Approximate values from a learned model

ML-r2SCAN run on CuMnSc₂O₅ (P6̄m2) finished: predicted energy band gap = 0.6 eV